ML-DFT-r2SCAN predicts that YMg3MoN5 (space group Aea2) (at 300 K) has an isotopically pure lattice thermal conductivity of 11.0 W/(m K).
ML-r2SCAN+rVV10 predicts that I4/mmm In(101) on P63/mmc MoSe2(0001) (remark: this method failed a lab check) has a work of separation of 0.43 J/m².
ML-r2SCAN+rVV10 predicts that a-Zn–W–Ge–Ga–O (40.8 at.% Zn, 2.3 at.% W, 1.9 at.% Ge, 1.4 at.% Ga and 53.6 at.% O) (remark: a learned potential made the glass) has a formation energy of -1.65 eV/atom.
ML-DFT-r2SCAN gives Nb<sub>5</sub>V<sub>5</sub>Si<sub>6</sub> (space group Pm) a plasma frequency of 2.19 eV.
an ML model of a learned potential gives amorphous Ge19Ga10Te71 a density of 5.32 g/cm³.
ML-DFT-r2SCAN gives an isolated Au solute atom in Cr (space group Im-3m) a heat of solution from its element of 1.01 eV.
ML-DFT-HSE06 gives a-SbTeSe (atomic ratio Sb:Te:Se = 22:71:7) (remark: a learned potential made the glass) a predicted gap without tail states of 1.11 eV.
ML-DFT-r2SCAN gives DyRuO3 (space group P2/c) (remark: 4f levels left out) a predicted band gap of 0.17 eV.
ML-DFT-r2SCAN gives SmNiAgSe<sub>2</sub> (space group I-4m2) (remark: 4f levels left out) a predicted band gap of 0.00 eV.
ML-RPBE gives the (10-10) surface of Ti2Cu3Si (space group P63/mmc) an adsorption energy of H by RPBE of -0.71 eV.
ML-DFT-r2SCAN gives Mg and Zn on each other's sites in MgZn2P2 (space group P-4m2) (charge: 0) an energy to exchange two nearby atoms of 0.30 eV.
ML-r2SCAN+rVV10 predicts that monolayer GeS on Os(0001) has a unrelaxed work of separation of 2.40 J/m².
ML-DFT-r2SCAN gives a (010) slab of Sr<sub>3</sub>Ag<sub>3</sub>Mg (space group Cmcm) a surface energy of 0.51 J/m2.
ML-DFT-r2SCAN predicts that amorphous K54Al32P14 oxide (remark: a learned potential made the glass) has a static dielectric constant of 7.32.
ML-r2SCAN+rVV10 predicts that Im-3m Ta(100) on Pnna SnWO4(010) (remark: this method failed a lab check) has a work of separation of 2.12 J/m².
ML-r2SCANh gives Sr3Ca16PbS20 (space group Amm2) a formation energy of -2.36 eV/atom.
ML-DFT-r2SCAN predicts that a (001) slab of Lu<sub>3</sub>GaCo<sub>2</sub> (space group Cc) has a surface energy of 1.32 J/m2.
ML-DFT-r2SCAN predicts that Ti4GaSbN2 (space group P-6m2) has a resistivity at 300 K of 30.2 μΩ cm.
ML-DFT-r2SCAN gives Y5AgSn2S10 (space group F-43m) (at 300 K) an isotopically pure lattice thermal conductivity of 1.16 W/(m K).
ML-r2SCAN+rVV10 gives the ThO<sub>2</sub>(110)/Sn(100) interface (remark: this method failed a lab check) a work of separation of 0.83 J/m².
ML-DFT-r2SCAN predicts that NbGa on an a-SiO<sub>2</sub> substrate (remark: a learned potential made the glass; this method failed a lab check) has an effective work function of 4.30 eV.
ML-DFT-r2SCAN predicts that Tl-doped Ni at 400 K has a free energy of segregation to grain boundaries of -0.99 eV.
ML-DD-RSH-CAM with spin-orbit coupling predicts that LiSrCaMg<sub>2</sub>AlN<sub>4</sub> (space group P2<sub>1</sub>/m) has a predicted band gap of 4.00 eV.
ML-DFT-r2SCAN predicts that CuTa on an a-HfO<sub>2</sub> substrate, with 2 interfacial O atoms per nm² (remark: a learned potential made the glass) has a unrelaxed work of separation of 2.95 J/m².